## a-Ge14Te60Se26 (at.%)
ML-r2SCAN+rVV10 results
remark: a learned potential made the glass
formation energy: 0.02 eV per atom

## HfCoMg5 (space group No. 123)
ML-r²SCAN results
room-temperature resistivity: 22.8 μΩ cm

## Al7W8MoO32 (space group No. 8)
ML-r2SCAN+U results
effective mass of a hole (m*h): 6.6 m0

## interface of Al0.9375Ga0.0625As0.5P0.5 with In0.125Ga0.875As0.5P0.5 grown on GaAs(001)
ML-HSE06 + SOC results
remark: this method failed a lab check
conduction band offset Ec(second layer) − Ec(first layer): 0.24 eV

## Cu2MgSiTe4 (space group No. 121), at 300 K
ML-r2SCAN+rVV10 results
kL (no isotope scattering): 6.4 W m⁻¹ K⁻¹

## CaTiO3 (space group Pnma)
ML-HSE06 results
high-frequency dielectric constant: 5.02

## KYS2(10-14) [R-3m] covered by ThTe(100) [Pm-3m], lattice match 2
ML-r2SCAN+rVV10 with HSE06 band edges results
remark: this method failed a lab check
Schottky barrier to the conduction band: 0.24 eV

## Sr2PtMoO6 (space group C2/m), (100) surface, from the bulk band edges
ML-HSE06 results
VBM depth below vacuum: 4.21 eV

## Ag2Al2SnS6 (space group C2/m)
ML-r²SCAN results
estimated E_gap: 1.64 eV

## Sr3CdSc8Se16 (space group No. 160)
ML-r2SCAN+rVV10 results
rigidity modulus: 15.0 GPa

## Ag2VO2(PO4) (space group P-1), P vacancy
ML-HSE06 results
remark: further charges may be stable
charge-state transition level (+/0) referenced to the VBM: 0.44 eV

## Ge4Te3Se (space group No. 160), neutral Ge vacancy (V_Ge), Ge-rich
ML-r2SCAN+rVV10 results
defect formation energy: -0.17 eV

## Ca2Pd3Sb4 (space group No. 139)
ML-r²SCAN results
rigidity modulus: 18.4 GPa

## Na2MgO2 (space group No. 122)
ML-r²SCAN results
estimated E_gap: 3.21 eV

## ScCu2Ga on BAs(001)
ML-r2SCAN with HSE06 band edges results
remark: this method failed a lab check
Schottky barrier to the conduction band: 1.03 eV

## ZrNbV22Sn10 (space group Fd-3m), Zr migration by the vacancy mechanism, path: the easiest
ML-r2SCAN on a learned potential's paths results
activation energy for migration: 2.46 eV

## interface of LaGaxLu1−xO3 (x = 0.5) with SrSnO3 grown on PrScO3(001)
an ML model of a dielectric-dependent hybrid + SOC results
remark: this method failed a lab check
valence band offset Ev(first layer) − Ev(second layer): 0.95 eV

## FrMgSb (space group P4/nmm), temperature: 300
ML-r2SCAN+rVV10 results
κL (avg., isotopically pure, 300 K, r2SCAN-BTE): 2.29 W m⁻¹ K⁻¹

## Nb2BeGe (space group No. 11), (11-1) facet
ML-r²SCAN results
electron work function: 4.39 eV

## amorphous SiO2/HfO2 with an oxide layer of 75% Mo and 25% Rb
ML-r²SCAN results
remark: a learned potential made the glass; this method failed a lab check; the HfO2 is largely crystalline
Vth shift: -0.929 V

## a-Ga3Si14Te83 (at.%)
ML-r2SCAN+D3 results
remark: a learned potential made the glass
formation energy: 0.05 eV per atom

## In3PTe3 (space group Cc)
ML-r²SCAN results
ε∞ (r2SCAN): 10.2

## Hf10In11NiRh4 (space group No. 12), In–Rh antisite pair, charge: 0
ML-r²SCAN results
energy required to interchange two atoms on nearby lattice sites: 1.56 eV

## Tl2CdMnF6 (space group No. 156)
ML-HSE06, on the structure from r2SCAN+U results
high-frequency dielectric constant: 2.94

## a-Si0.54Hf0.25Ca0.21O0.952N0.559
ML-r2SCAN with HSE06's shift results
remark: a learned potential made the glass; this method failed a lab check
estimated Tauc band gap: 4.35 eV

## LaAlO3(01-12) [R-3c]/Sr3Sn2O7(100) [Cmcm] heterointerface
ML-r2SCAN+rVV10 with HSE06 band edges results
valence band offset Ev(film) − Ev(substrate): 0.65 eV

## melt-quenched amorphous Ta2O5-BaO-Nb2O5 (30.5 mol% BaO and 13.6 mol% Nb2O5, balance Ta2O5)
ML-r2SCAN+rVV10 results
remark: a learned potential made the glass
formation energy: -3.10 eV per atom

## Y18Mg2NbBi6 (space group Cmcm)
ML-r2SCAN+rVV10 results
rigidity modulus: 32.4 GPa

## a-(Ta2O5)0.408(PbO)0.366(SiO2)0.225
ML-r2SCAN+rVV10 results
remark: a learned potential made the glass
E-modulus: 61 GPa

## KBa3O (space group No. 38), (011) facet
ML-RPBE results
adsorption energy of atomic nitrogen at the GGA-RPBE level: -0.42 eV

## CoNb2O6 (space group P42/mnm), (100) surface
ML-r2SCAN+U results
VBM depth below vacuum: 7.24 eV

## TiFeSb (space group No. 62), Fe–Ti antisite pair, charge: 0
ML-r²SCAN results
energy required to interchange two atoms on nearby lattice sites: 1.41 eV